Na2NiF4 (P21/c) by ML-r²SCAN -> Debye sound velocity vD 3.2 km/s
Sr4Al22V5Au2 (I4/mmm) by ML-r²SCAN -> Debye sound velocity vD 4.1 km/s